Surrogate-model predictions for known or invented materials (not simulated directly).

Crystal	Space group	Case	Functional	Result
InW2Mo	Immm	-	ML-r²SCAN	rms Fermi velocity 5.25 ×10⁵ m/s
V2Ti3Pt4	C2/m	-	ML-r²SCAN	formation energy with spin-orbit coupling -0.82 eV/atom
MgGeSb2P2S2	R3m	at 300 K	ML-r²SCAN	frequency below which heat is carried (50%) 54.6 cm-1
ZrMgIn2	P4/mmm	-	ML-r²SCAN	lowest plasmon 13.1 eV